Machine-learning estimates, not calculations

crystal  symmetry  system  functional  remark  result
polar orthorhombic HfO2  -  Ca on Hf's site next to Ta on Hf's site  ML-HSE06  shallow levels aren't counted  energy of the -5/-6 transition below the conduction band bottom 0.21 eV
α-Al2O3  R-3c  Ni interstitial adjacent to the F_O substitutional defect  ML-HSE06  shallow levels aren't counted  -1/-2 thermodynamic level below the CBM 0.2 eV